Surrogate-model predictions

| crystal | space group | system | method | result |
|---|---|---|---|---|
| Si-I | - | defect pair of a silicon self-interstitial and a beryllium interstitial defect | ML-predicted HSE06 | E_bind (> 0 is attractive) for neutral defects 2.11 eV |
| 4H-CSi | - | defect pair of a substitutional oxygen impurity at the carbon site and a substitutional silver impurity at the silicon site | surrogate HSE06 | E_bind (> 0 is attractive) for Ag_Si²⁻ + O_C⁺ ⇌ (Ag_Si–O_C)⁻ 4.19 eV |
| bixbyite In2O3 | Ia-3 | Fe on In's site next to interstitial H | ML-estimated HSE06 | E_bind (> 0 is attractive) for neutral defects 0.94 eV |
| hafnon (HfO₄Si) | - | defect pair of an iron interstitial defect and a substitutional tungsten impurity at the silicon site | surrogate HSE06 | E_bind (> 0 is attractive) for W_Si⁰ + Feᵢ⁰ ⇌ (W_Si–Feᵢ)⁰ 0.9 eV |
| hexagonal La₂O₃ | - | defect pair of a substitutional tantalum impurity at the lanthanum site and a substitutional silicon impurity at the lanthanum site | ML-estimated HSE06 | E_bind (> 0 is attractive) for neutral defects 0.61 eV |
| monoclinic ZrO2 | P21/c | Na on Zr's site next to interstitial Fe | ML-predicted HSE06 | E_bind (> 0 is attractive) for Na_Zr³⁻ + Feᵢ³⁺ ⇌ (Na_Zr–Feᵢ)⁰ 2.93 eV |
| wurtzite OZn | #186 | defect pair of a potassium interstitial defect and a hydrogen interstitial defect | ML-predicted HSE06 | E_bind (> 0 is attractive) for Hᵢ⁺ + Kᵢ⁺ ⇌ (Hᵢ–Kᵢ)²⁺ -0.33 eV |
| HfZrO₄ (hafnium zirconium oxide) | #7 | defect pair of a zirconium monovacancy and a substitutional manganese impurity at the zirconium site, ordered alloy phase | estimated HSE06 | E_bind (> 0 is attractive) for Mn_Zr⁰ + V_Zr⁴⁻ ⇌ (Mn_Zr–V_Zr)⁴⁻ 0.35 eV |
| wurtzite GaN | #186 | defect pair of a nitrogen self-interstitial and a gallium self-interstitial | estimated HSE06 | E_bind (> 0 is attractive) for neutral defects 3.03 eV |
| zinc-blende GaAs | F-43m | Ca on Ga's site next to S on As's site | estimated HSE06 | E_bind (> 0 is attractive) for neutral defects 2.17 eV |
| romarchite (OSn) | - | defect pair of a substitutional sodium impurity at the tin site and a substitutional iodine impurity at the oxygen site | ML-predicted HSE06 | E_bind (> 0 is attractive) for n-type limit, EF = Ec 0.6 eV |
| CuAu-I ordered As₂GaIn | #115 | defect pair of a substitutional iron impurity at the gallium site and a substitutional aluminum impurity at the gallium site, ordered alloy phase | estimated HSE06 | E_bind (> 0 is attractive) for p-type limit, EF = Ev 0.02 eV |
| α-Ge | - | defect pair of a nickel interstitial defect and a fluorine interstitial defect | estimated HSE06 | E_bind (> 0 is attractive) for Fᵢ⁻ + Niᵢ⁰ ⇌ (Fᵢ–Niᵢ)⁻ 0.23 eV |
| hexagonal BN | - | defect pair of a substitutional oxygen impurity at the nitrogen site and a substitutional germanium impurity at the boron site | estimated HSE06 | E_bind (> 0 is attractive) for Ge_B⁻ + O_N⁺ ⇌ (Ge_B–O_N)⁰ 3.04 eV |
| O₄SiZr | #141 | defect pair of a zirconium monovacancy and a substitutional lutetium impurity at the zirconium site | ML-predicted HSE06 | E_bind (> 0 is attractive) for Lu_Zr⁻ + V_Zr⁺ ⇌ (Lu_Zr–V_Zr)⁰ 0.43 eV |
| wurtzite AlN | #186 | defect pair of a substitutional scandium impurity at the aluminum site and a substitutional molybdenum impurity at the aluminum site | surrogate HSE06 | E_bind (> 0 is attractive) for Mo_Al⁰ + Sc_Al⁰ ⇌ (Mo_Al–Sc_Al)⁰ 0.18 eV |
| β-N₄Si₃ | #176 | defect pair of a manganese interstitial defect and a substitutional sodium impurity at the silicon site | ML-HSE06 | E_bind (> 0 is attractive) for Na_Si²⁻ + Mnᵢ⁺ ⇌ (Na_Si–Mnᵢ)⁻ 3.26 eV |
| monoclinic HfO₂ | - | defect pair of a copper interstitial defect and a substitutional tungsten impurity at the hafnium site | estimated HSE06 | E_bind (> 0 is attractive) for W_Hf²⁺ + Cuᵢ⁺ ⇌ (W_Hf–Cuᵢ)³⁺ -0.03 eV |
| rhombohedral AlLaO₃ | #167 | defect pair of a substitutional rhenium impurity at the aluminum site and a substitutional magnesium impurity at the aluminum site | ML-predicted HSE06 | E_bind (> 0 is attractive) for Mg_Al⁻ + Re_Al⁻ ⇌ (Mg_Al–Re_Al)²⁻ -0.05 eV |
| zinc-blende GeSi | #216 | defect pair of an iron interstitial defect and a germanium monovacancy, ordered alloy phase | ML-HSE06 | E_bind (> 0 is attractive) for V_Ge⁰ + Feᵢ⁰ ⇌ (V_Ge–Feᵢ)⁰ 1.81 eV |
| β-Ga₂O₃ | - | defect pair of a substitutional titanium impurity at the gallium site and a substitutional selenium impurity at the oxygen site | ML-predicted HSE06 | E_bind (> 0 is attractive) for n-type limit, EF = Ec -0.11 eV |
| corundum (Al₂O₃) | - | defect pair of a lithium interstitial defect and a substitutional rhenium impurity at the aluminum site | ML-HSE06 | E_bind (> 0 is attractive) for Re_Al⁺ + Liᵢ⁺ ⇌ (Re_Al–Liᵢ)²⁺ -0.31 eV |
| B1 MgO | - | defect pair of a substitutional rhenium impurity at the magnesium site and a substitutional copper impurity at the magnesium site | ML-estimated HSE06 | E_bind (> 0 is attractive) for Cu_Mg⁰ + Re_Mg³⁺ ⇌ (Cu_Mg–Re_Mg)³⁺ 0.26 eV |
| α-quartz O₂Si | - | defect pair of an oxygen self-interstitial and a copper interstitial defect | ML-predicted HSE06 | E_bind (> 0 is attractive) for neutral defects 4.77 eV |